Within ML-r²SCAN+rVV10, Ca$_2$In$_3$K$_2$Sc$_3$Se$_6$Te$_6$ [P1] is found to have a predicted band gap of 1.55 eV.